Predictions of a model fitted to DFT for materials that may not exist (not simulated directly).

[ML-r²SCAN+rVV10 with HSE06 band edges] cubic HoTl (100) deposited on HfO2 (010) [Pbca] (remark: this method failed a lab check; 4f levels left out): electron barrier = 1.0 eV
[ML-r²SCAN+rVV10] GeLa2S (P4/mmm): predicted band gap = 0.0 eV
[ML-r²SCAN+rVV10 with HSE06 band edges] R-3m Ti5Al2C3(0001) on P-3m1 Ge2Sb2Te5(0001) (remark: this method failed a lab check): electron barrier = -0.1 eV
[ML-r²SCAN] Eu3Mg2Mn2Na4S12 (I-42m) (remark: without LO-TO splitting): top optical phonon = 386 cm⁻¹
[ML-r²SCAN+rVV10 with HSE06 band edges] rutile-type GeO2 (110) with a V (110) overlayer: electron barrier = 0.4 eV
[ML-HSE] AlBr3(170) surface (Cmcm), from the bulk band edges: ionization potential = 7.8 eV
[ML-r²SCAN+rVV10] amorphous P0.07Te0.73Se0.2 (remark: a learned potential made the glass): density = 5.3 g/cm³
[ML-r²SCAN+rVV10] amorphous Ge91B9 oxynitride with 50% N (remark: a learned potential made the glass): Young's modulus = 99 GPa
[ML-r²SCAN] Ca3Co2Sn2PPt8 (P31m): plasma frequency = 2.8 eV
[ML-r²SCAN+rVV10] amorphous Ag0.09Ge0.22Si0.29Se0.4 (remark: a learned potential made the glass): density = 4.5 g/cm³
[ML-r²SCAN] MgO6Ta2(2-1-11) surface (P3): surface energy = 1.3 J/m²
[ML-r²SCAN] Cu2Si (Pnma) (remark: without LO-TO splitting): top optical phonon = 353 cm⁻¹
[ML-r²SCAN] GdPdSi3 (I4mm): resistivity at 300 K = 26 μΩ cm
[ML-r²SCAN] AgAu2BaIn (I-4m2): shear modulus = 14 GPa
[an ML model of the study of adsorption in HSE06 (starting from r²SCAN's structures)] Ge9Ni30Os(211) surface (I4/m): adsorption energy of S by HSE06 = -2.3 eV
[ML-r²SCAN with HSE06's shift] amorphous yttrium aluminum hafnium oxynitride (Al/(Y+Al+Hf) = 0.36, Hf/(Y+Al+Hf) = 0.21, N/(N+O) = 0.17) (remark: a learned potential made the glass; this method failed a lab check): predicted Tauc gap = 4.3 eV
[ML-r²SCAN+D3] amorphous Al0.18As0.82 (remark: a learned potential made the glass): formation energy = -0.4 eV/atom
[ML-r²SCAN+D3] amorphous Si0.08As0.08Sb0.08S0.76 (remark: a learned potential made the glass): predicted gap without tail states = 2.1 eV
[ML-r²SCAN] Ti3N4 (P63/m), N and Ti on each other's sites, charge: 0: energy to exchange two nearby atoms = 8.6 eV
[ML-r²SCAN+rVV10 with HSE06 band edges] Ba3Al3As5 (R-3c), K on Ba's site, in the growth that favours it most (remark: further charges may be stable): formation energy with Fermi level in mid gap = -0.2 eV
[ML-r²SCAN] AsCs8P7Sn4(010) surface (P-1): ionization potential = 2.5 eV
[ML-r²SCAN] crystalline Hf/a-HfSiO4 (remark: a learned potential made the glass): unrelaxed work of separation = 3.1 J/m²
[ML-r²SCAN] Co8TaSe18 (I4/mmm): predicted band gap = 0.0 eV
[ML-r²SCAN] AuIn2 on AlN (000-1): interface energy = 1.9 J/m²